Surrogate-model predictions

[ML-estimated r2SCAN+rVV10] Sr3P2O8(0001) covered by YB12(111) (remark: this method failed a lab check: work of separation): work of separation (WoS) = 0.52 J/m²